Estimates for ideal, clean interfaces

Within ML-r²SCAN+rVV10, RuSb2(010) deposited on OsSb2(010) is found to have an interface separation energy of 3.1 J m⁻².
LuMg(100) deposited on ScB2(11-20) was studied in ML-r²SCAN+rVV10, where its interface separation energy equals 3.4 J m⁻².
Within ML-r²SCAN+rVV10, Ni3Sn4(20-1) deposited on Ir(111) is found to have an interface separation energy of 3.5 J m⁻².
Within ML-r²SCAN+rVV10, ThN(100) deposited on MnAs(10-10) is found to have an interface separation energy of 1.7 J m⁻².